Estimated by a model fitted to DFT

compound & symmetry & system & theory & migration barrier [eV] \\
\hline
monoclinic HfO2 & P21/c, No. 14 & migration of the chromium interstitial, +1 charge state & ML-predicted HSE & 2.98 \\